Estimated by a model fitted to DFT

Task: estimate the ML-estimated r2SCAN+rVV10 result for a Ru (10-11) [P63/mmc]/Rb2S (111) [Fm-3m] stack (remark: this method failed a lab check: work of separation).
Answer: W_sep 0.99 J/m²

Q: What does ML-estimated r2SCAN+rVV10 give for a SrWO4 (001) [I41/a]/ZnSe (100) [F-43m] stack?
A: The W_sep is 0.76 J/m².

Task: estimate the ML-estimated r2SCAN+rVV10 result for an Ag (100) [Fm-3m]/HfO2 (100) [Pca21] stack (remark: this method failed a lab check: work of separation).
Answer: W_sep 0.7 J/m²

Q: What does ML-estimated r2SCAN+rVV10 give for a W (110) [Im-3m]/BaCeO3 (010) [Pnma] stack (remark: this method failed a lab check: work of separation)?
A: The W_sep is 1.71 J/m².

Task: estimate the ML-estimated r2SCAN+rVV10 result for a Cu15Si4 (110) [I-43d]/Hf3Ge2 (111) [P4/mbm] stack.
Answer: W_sep 3.68 J/m²

Task: estimate the ML-estimated r2SCAN+rVV10 result for a NiF2 (110) [P42/mnm]/KBr (110) [Fm-3m] stack.
Answer: W_sep 0.66 J/m²

Task: estimate the ML-estimated r2SCAN+rVV10 result for R-3 Mo3Te4(10-11) on R-3m B(01-12) (remark: this method failed a lab check: work of separation).
Answer: W_sep 1.84 J/m²

Task: estimate the ML-estimated r2SCAN+rVV10 result for a SrSnO3 (010) [Pnma]/SrBi2Ta2O9 (100) [Cmc21] stack.
Answer: W_sep 1.76 J/m²